Estimated by a model fitted to DFT

Calculations on W_{i} diffusion in indium(III) phosphide [No. 216] (zinc-blende, neutral charge state) with estimated HSE06 hybrid DFT yield a migration barrier of 1.21 eV.
With ML-predicted HSE06 hybrid DFT, we obtain for Mn_{i} diffusion in zirconium oxide [No. 137] (tetragonal, neutral charge state) a migration barrier of 1.65 eV.